Surrogate-model predictions

| compound | symmetry | system | theory | remark | result |
|---|---|---|---|---|---|
| 4H-silicon carbide | P63mc | Sc substitutional on Si paired with interstitial Cl (Sc(Si)–Cl(i)) | estimated HSE06 | shallow levels aren't counted | transition level below conduction band (0/-2) 0.33 eV |
| monoclinic hafnia | P21/c | Al substitutional on Hf paired with a Sr substitutional on Hf (Al(Hf)–Sr(Hf)) | surrogate HSE06 | shallow levels aren't counted | transition level above valence band (0/-1) 0.8 eV |
| alpha-quartz silicon dioxide | - | Y substitutional on Si paired with an O-site vacancy (Y(Si)–V(O)) | ML-estimated HSE06 | - | binding energy (positive if they attract) (Y_Si(-1) + v_O(0) → Y_Si–v_O(-1)) 0.88 eV |
| m-zirconium dioxide | - | N substitutional on O paired with interstitial Fe (N(O)–Fe(i)) | ML-HSE06 | - | binding energy (positive if they attract) (between neutral defects) 2.72 eV |